Calculated results with some random noise added

approximate DFT-HSE06 run on diamond cubic Si in Fd-3m, complex of a substitutional indium atom and a substitutional carbon atom finished: complex binding energy (energy cost of separating the pair) for (C_{Si}–In_{Si})^{0} formed from C_{Si}^{0} + In_{Si}^{0} = 0.62 eV
approximate DFT-HSE06 run on monoclinic HfO2 in P2_1/c, complex of titanium on the hafnium site and scandium on the hafnium site (remark: the host may rearrange around Sc_Hf(+1)) finished: complex binding energy (energy cost of separating the pair) for Fermi level at the host's own trapped hole's level = -0.01 eV